Surrogate-model predictions

crystal  functional  remark  W_sep [J/m²]
Fm3̄m AgBr(100) with a Fd3̄m CoCr₂O₄(100) overlayer  ML-estimated r2SCAN+rVV10  -  0.8
Fm3̄m GeTe(100) with a Fd3̄m ScNi₂(111) overlayer  ML-estimated r2SCAN+rVV10  this method failed a lab check: work of separation  2.4
Fm3̄m Al(100) with an I4/mmm Y₂BiO₂(103) overlayer  ML-estimated r2SCAN+rVV10  -  1.2
Be(0001) on a LaOCl(001) substrate  ML-estimated r2SCAN+rVV10  this method failed a lab check: a work of adhesion's change between two substrates  0.3